Estimated by a model fitted to DFT

estimated r2SCAN+rVV10 predicts that a Pd(001)/MgF2(100) stack (remark: this method failed a lab check: a work of adhesion's change between two substrates) has a work of separation of 0.45 J/m².

estimated r2SCAN+rVV10 gives an Al(111)/Y2SiO5(−111) stack (remark: this method failed a lab check: a work of adhesion's change between two substrates) a work of separation of 1.15 J/m².

estimated r2SCAN+rVV10 gives a Re(0001)/B-ended W2B(001) stack (remark: this method has passed no lab check, and failed one on pairs that react) a work of separation of 5.37 J/m².

estimated r2SCAN+rVV10 gives P63mc CdS(10-10) on Fm-3m CaS(100) a work of separation of 0.55 J/m².